Ti2Zn3Cu6Pd18Pt2 [I-4m2, no. 119], Cu–Pt exchange defect, charge: 0 by ML-r²SCAN => ΔE for site exchange of a nearby atom pair -0.2 eV
PbTiO3–BaTiO3 heterointerface on a (001) NdGaO3 substrate by an ML model of a dielectric-dependent hybrid + spin-orbit coupling (remark: this method failed a lab check) => CBO (BaTiO3 − PbTiO3) -0.1 eV
ordered Cs0.5K0.5GaBr4 [R-3, no. 148] by ML-HSE => estimated band-gap energy 4.9 eV
Fm-3m MnS(100) on Fm-3m KBr(100) by ML-r2SCAN+rVV10 (remark: this method failed a lab check) => work of separation per unit area 0.3 J/m²
TiO2 [P21/c, no. 14], substitutional Ga on the Ti site, at the chemical potential limit most favorable to the defect by ML-r2SCAN with HSE06 band edges (remark: further charges may be stable) => defect formation enthalpy with the Fermi energy at midgap 0.9 eV
Ca4GeO6 [I-42d] by ML-r²SCAN => electronic contribution to the dielectric constant from r2SCAN 3.3
DyPd2Pt [Fm-3m, no. 225] by ML-r²SCAN => shear modulus of elasticity 49 GPa
NaLi3Mn4O16 [Cmcm], (041) surface by ML-r²SCAN => E_vac − E_VBM 7.6 eV
amorphous Si0.59Ta0.35Sc0.06O2.145 by an ML model of a learned potential => volumetric mass density 4.0 g/cm^3
cubic V3Si(100)/orthorhombic CaSc2O4(001) Schottky contact by ML-r2SCAN+rVV10 with HSE06 band edges (remark: this method failed a lab check) => Ec − EF at the interface 1.1 eV
amorphous Al0.5Si0.42Mg0.08O1.67 by ML-r²SCAN (remark: a learned potential made the glass) => estimated bandgap energy with band tails included 4.4 eV
CaSm2Eu6Y3 [Pmc21, no. 26] by ML-r²SCAN => αV/3 at 300 K 14 ×10⁻⁶ K⁻¹
La4Y2Cu6Sb9 [Cm, no. 8] by ML-r²SCAN => Drude plasma energy ħΩ_p 3.1 eV
amorphous As36B32Zn23W9 oxide by ML-r2SCAN+rVV10 (remark: a learned potential made the glass) => Young's modulus 47 GPa
Sc3MnAl3BC3 [Pmmn, no. 59] by ML-r²SCAN => electron-phonon resistivity at 300 K 36 micro-ohm cm
VSi2 in contact with AlN(10-10) by ML-r2SCAN with HSE06 band edges (remark: this method failed a lab check) => Ec − EF at the interface 2.3 eV
LuFeSi [Pnma, no. 62] by ML-r²SCAN => compression modulus 104 GPa
CoIrCuGe [F-43m, no. 216] by ML-r²SCAN => Drude plasma energy ħΩ_p 4.8 eV
interface between IrPd and Al2O3 by ML-r²SCAN (remark: a learned potential made the glass) => rigid work of separation 1.1 J/m²
Na8Bi8Te14PbSe3 [R-3m, no. 166], temperature: 300 by ML-r2SCAN+rVV10 => isotope-pure κph at T = 300 K, averaged over directions (BTE, r2SCAN) 0.8 W m-1 K-1
MgHfNi2Bi2 [I-42d, no. 122] by ML-HSE => estimated band-gap energy 0.2 eV
CaAg10In2 [P4mm, no. 99] by ML-r²SCAN => compression modulus 80 GPa
MgTiHf2N4 [P2/m], (10-1) surface by ML-r²SCAN => surface energy per unit area 1.5 J/m²
ZnSc2O4 spinel, substitutional C on the O site by ML-r2SCAN with HSE06 band edges (remark: further charges may be stable) => charge-state transition level (+/0) referenced to the VBM 2.7 eV
K3VSe4 [I-42m, no. 121], K vacancy by ML-HSE (remark: further charges may be stable) => charge-state transition level (0/-) referenced to the VBM 0.5 eV
amorphous Ta54As46 oxide by ML-r²SCAN (remark: a learned potential made the glass) => formation energy per atom -2.5 eV atom⁻¹
Ni2B2IrRuPt6 [Imma, no. 74] by ML-GGA-PBEsol => electron-phonon resistivity at 300 K 31 micro-ohm cm
Ca2(Ti2O5)(TiO3) [P-1], (010) surface, from the bulk band edges by ML-r²SCAN => E_vac − E_VBM 6.6 eV
Yb in contact with 3C-SiC(110) by ML-r2SCAN with HSE06 band edges (remark: this method failed a lab check) => Ec − EF at the interface 0.7 eV
Cs4LiAlSbBr5Cl6 [Fm-3m, no. 225] by ML-r²SCAN => effective mass of holes 2.0 m_e
FeSi2P4 [Pnnm, no. 58] by ML-r2SCAN, quasi-harmonic to first order => direction-averaged linear expansion coefficient αL(300 K) computed with the r2SCAN functional 6 ×10⁻⁶ K⁻¹
defect stannite HgGa2S4, (102) facet, from the bulk band edges by ML-r2SCAN+rVV10 => E_vac − E_VBM 6.6 eV